crystal  space group  case  theory  remark  result
tetragonal YTi<sub>5</sub>B<sub>6</sub>  P4/mmm  (216) facet  ML-r2SCAN  -  specific surface energy 2.30 J/m²
V6Tl2C  P-62m  -  ML-r2SCAN  -  predicted E<sub>gap</sub> 0.00 eV
trigonal Nb<sub>2</sub>CuO<sub>2</sub>F<sub>14</sub>  P-3  -  ML-r2SCAN+rVV10  -  m<sub>h</sub>* 19.6 mₑ
triclinic Zr<sub>7</sub>SiO<sub>16</sub>  P1  (110) facet, from the bulk band edges  ML-HSE06  -  ionization potential 7.25 eV
trigonal Ge<sub>3</sub>S<sub>2</sub>Se  P3m1  -  ML-r2SCAN+rVV10  -  electron effective mass 0.30 mₑ
junction between Cd<sub>0.625</sub>Mg<sub>0.375</sub>Te and Cd<sub>0.1875</sub>Mg<sub>0.8125</sub>Se grown on ZnTe(001)  -  -  ML-HSE06+SOC  this method failed a lab check  barrier height for holes going from Cd<sub>0.625</sub>Mg<sub>0.375</sub>Te to Cd<sub>0.1875</sub>Mg<sub>0.8125</sub>Se 1.37 eV
AuGa2 on Si(001), with segregated Mo  -  -  ML-r2SCAN  -  interfacial energy 0.85 J/m²
Pt<sub>3</sub>Cd on an amorphous SiO<sub>2</sub> substrate  -  -  ML-r2SCAN  a learned potential made the glass; this method failed a lab check  effective work function 4.31 eV
hexagonal Zr<sub>2</sub>In  P-62m  (21-30) facet  ML-r2SCAN  -  specific surface energy 1.63 J/m²
rhombohedral Rb<sub>4</sub>Ce<sub>3</sub>InS<sub>8</sub>  R-3m  -  ML-r2SCAN+rVV10  -  modulus of elasticity in shear 22.3 GPa
Ru(0001)–Pd<sub>2</sub>Si(11−21) interface  -  -  ML-r2SCAN+rVV10  this method failed a lab check  work of separation (WoS) 4.03 J/m²
Mo-Cu glass (33 at.% Cu, balance Mo)  -  -  ML-r2SCAN  a learned potential made the glass  gravimetric density 9.73 g cm⁻³
ZrN(100)/ML GaTe  -  -  ML-r2SCAN+rVV10 with HSE06 band edges  this method failed a lab check  E<sub>c</sub> − E<sub>F</sub> at the interface 0.30 eV
Fe3MoPd2I18  C2  -  ML-r2SCAN+rVV10  -  predicted E<sub>gap</sub> 0.35 eV
tetragonal BaSrCa<sub>8</sub>Te<sub>10</sub>  P4/nbm  -  ML-r2SCAN  -  m<sub>h</sub>* 0.60 mₑ
junction between Al<sub>0.25</sub>Ga<sub>0.75</sub>As<sub>0.625</sub>Sb<sub>0.375</sub> and In<sub>0.25</sub>Ga<sub>0.75</sub>As<sub>0.8125</sub>Sb<sub>0.1875</sub> grown on GaAs(001)  -  -  ML-HSE06+SOC  this method failed a lab check  barrier height for holes going from Al<sub>0.25</sub>Ga<sub>0.75</sub>As<sub>0.625</sub>Sb<sub>0.375</sub> to In<sub>0.25</sub>Ga<sub>0.75</sub>As<sub>0.8125</sub>Sb<sub>0.1875</sub> 0.02 eV